Estimates for ideal, clean interfaces

We ran ML-r2SCAN+rVV10 on a film of cubic Ni(100) on cubic Cr₃Si(100) and found that its work of separation W_sep is 4.8 J m⁻².

We ran ML-r2SCAN+rVV10 on a film of cubic CoAl(100) on cubic ThRh₃(100) and found that its work of separation W_sep is 6.5 J m⁻².

When a film of cubic ZnTe(100) on cubic AlSb(110) is calculated with ML-r2SCAN+rVV10, the work of separation W_sep is 0.7 J m⁻².

When a film of hexagonal Ti(0001) on cubic V₃Sb(100) is calculated with ML-r2SCAN+rVV10, the work of separation W_sep is 4.4 J m⁻².

We ran ML-r2SCAN+rVV10 on a film of rhombohedral Ti₈C₅(0001) on orthorhombic Pd₇Se₄(110) and found that its work of separation W_sep is 4.4 J m⁻².

When a film of cubic Nb₃Au(100) on cubic NaF(100) is calculated with ML-r2SCAN+rVV10 (remark: this method failed a lab check: work of separation), the work of separation W_sep is 0.8 J m⁻².

We ran ML-r2SCAN+rVV10 on a film of trigonal ZrS₂(0001) on tetragonal Rb₂CaH₄(001) and found that its work of separation W_sep is 0.2 J m⁻².

When a film of orthorhombic TaNi₃(100) on tetragonal AgAuF₄(101) is calculated with ML-r2SCAN+rVV10 (remark: this method failed a lab check: work of separation), the work of separation W_sep is 2.7 J m⁻².

We ran ML-r2SCAN+rVV10 on a film of cubic Cr(100) on tetragonal Ba₃TiS₅(001) (remark: this method failed a lab check: work of separation) and found that its work of separation W_sep is 0.9 J m⁻².

We ran ML-r2SCAN+rVV10 on a film of hexagonal AlB₂(101̄1) on cubic Ca(111) and found that its work of separation W_sep is 2 J m⁻².

We ran ML-r2SCAN+rVV10 on a film of cubic Cu(100) on rhombohedral CaSnO₃(101̄4) (remark: this method failed a lab check: work of separation) and found that its work of separation W_sep is 1.2 J m⁻².

When I4/mmm Pt2Si(100) on Fm-3m Pt(110) is calculated with ML-r2SCAN+rVV10, the work of separation W_sep is 3.5 J m⁻².